A machine-learned model estimated all of the following values to approximate the stated functional; they are not calculations or measurements. Some random noise has been added.

For a system consisting of the Br_P–W_i pair in GaP, the ML-estimated HSE06 hybrid DFT complex binding energy (neutral defects, energy cost of separating the pair) is 0.8 eV.
The ML-estimated r2SCAN+rVV10 number for the interfacial work of separation (both surfaces relaxed, impurity retained by the one that binds it more strongly) of MoB(112) covered first with chlorine at 2.6 atoms per nm² and then with RuAl(110) (remark: this method has passed no lab check, and failed one on pairs that react) is about 1.62 J/m2.
Method: ML-estimated r2SCAN meta-GGA; property: relaxed adhesion energy (work per area to split the interface, minimized over which surface keeps the impurity); structure: the Au(001)-on-TiSi(110) interface carrying 1/3 ML of nitrogen (remark: not checked against measurements); value: about 1.77 J/m2.
For a system consisting of monolayer WS$_{2}$ containing an adsorbed silver atom and one silicon atom in place of a host S atom as nearest neighbours, the ML-estimated HSE06 hybrid DFT defect binding energy (pair and separate parts all uncharged, positive means bound) is 2.81 eV.
ML-estimated r2SCAN+rVV10 puts the relaxed separation work (lower of the values for leaving the impurity on the film or on the substrate) for In(101) on HfSiO$_{4}$(101) with oxygen at 0.20 monolayer coverage between them (remark: this method failed a lab check: a work of adhesion's change between two substrates) at about 1.5 J/m2.
Method: ML-estimated r2SCAN meta-GGA; property: segregation energy (energy change on moving the dopant from inside the semiconductor to its most stable interface site); structure: an interstitial chromium atom at an interface site in the HfOs (relaxed from COD 1523505)/Si(110) stack (remark: an idealized interface); value: -2.7 eV.
The value we adopt for the ML-estimated HSE06 hybrid DFT pair binding energy (energy cost of separating the pair) for neutral pair from neutral constituents of the (Bi_O + Ni_i) complex in cuprite cuprous oxide is 1.90 eV.
If you need the relaxed work of separation (cost per unit area of detaching the film, with the impurity on the more favourable face) for Pt(001) in contact with WO$_{3}$(010) across an interface containing 1/4 ML of nitrogen (remark: not checked against measurements), ML-estimated r2SCAN meta-GGA gives 0.03 J/m2.
For reference, the ML-estimated r2SCAN meta-GGA work of adhesion (energy per area to part the interface into relaxed surfaces, leaving the impurity where the energy is lower) for a layer of Rh(111) on a substrate of rutile-structured TiO$_{2}$(110) with 9.1 sulfur atoms per square nanometre sandwiched between them (remark: not checked against measurements) is 0.2 J/m2.
For the binding energy Eb (neutral defects, positive means attraction) for the (Li_i–S_O) defect complex in B4 zinc oxide, the ML-estimated HSE06 hybrid DFT value is -0.18 eV.
Using ML-estimated HSE06 hybrid DFT, we find that the interstitial trapping energy (energy before capture minus energy after, neutral charge states throughout) for the vacancy-dopant cluster P3V in Ge with an extra titanium atom between lattice sites attached is 3.49 eV.
